Task: estimate the ML-r2SCAN+rVV10 result for MnMoSe4 (P-6m2) (at 300 K).
Answer: lattice contribution to thermal conductivity in the isotopically pure limit 31 W/(m K)

Task: estimate the ML-r2SCAN+rVV10 result for GaAl4P5 (Imm2).
Answer: mean κ_lat at 300 K with no phonon–isotope scattering (r2SCAN phonon BTE) 46 W/(m K)

Q: What does ML-DFT (r2SCAN) give for Ca2La2Al4O11 (Cm)?
A: The mean κ_lat at 300 K with no phonon–isotope scattering (r2SCAN phonon BTE) is 3 W/(m K).

Q: What does ML-DFT (r2SCAN) give for NaMoO3F (P21/m) (at 300 K)?
A: The lattice contribution to thermal conductivity in the isotopically pure limit is 1.7 W/(m K).